Wherever a method is named below, the value is a machine-learned estimate of what it would give, not a calculation or measurement. Some random noise has been added.

Modelling the O_Si substitutional defect immediately neighbouring the Al interstitial in silicon (remark: all defects neutral) with ML-HSE06, one finds that the binding energy is 4.2 eV.
For substitutional Pt directly beside a single Cr interstitial in Ge (Fd-3m), the ML-HSE06 binding energy (cost of moving the two defects far apart, all species neutral) is about 1.6 eV.
We consider a pair of adjacent defects in germanium comprising Na occupying one Ge site and one F atom in an interstitial position, for which the ML-HSE06 pair stabilization energy (energy saved by combining two neutral defects into a neutral complex) is 2.26 eV.
For the pair binding energy (neutral charge states, negative if unbound) for SiGe, ordered as zinc blende (the real alloy is random) containing B on the Ge sublattice and the Li interstitial as nearest neighbours, the ML-HSE06 value is 1.05 eV.
In this work, the neutral-pair binding energy for Sn occupying one Si site with Nb at a site normally held by Si as its nearest neighbour in silicon at the ML-HSE06 level is 0.95 eV.
For the defect in germanium made by adding the Cl_i defect to the vacancy-centred Al2V cluster (remark: all defects neutral), the stepwise interstitial binding energy at the ML-HSE06 level of theory is about 3.7 eV.
Here the binding energy for a defect pair in SiGe with one O atom in an interstitial position next to substitutional In on the Si site (remark: all defects neutral) is given by ML-HSE06 as 0.67 eV.
For the SiSb3V cluster in germanium, ML-HSE06 gives the total binding energy (energy released on assembling the neutral cluster from isolated neutral defects) as about 4.61 eV.
Method: ML-HSE06; property: complex binding energy (sum of the two neutral formation energies minus that of the neutral pair); structure: substitutional Sb on the Si site adjacent to substitutional Sb on the Si site in Si (Fd-3m); value: -0.1 eV.
The neutral complex binding energy obtained with ML-HSE06 for a single Cr atom replacing Si and a single Ca atom replacing Ge side by side in SiGe is about 2.4 eV.
For the total association energy (energy released when the vacancy and all dopants come together, all species neutral) for the vacancy-centred NP2V cluster in Ge, the ML-HSE06 value is about 4.57 eV.
ML-HSE06 binding energy for H at an interstitial site immediately neighbouring Cl at an interstitial site in Ge (remark: all defects neutral): 0.7 eV.
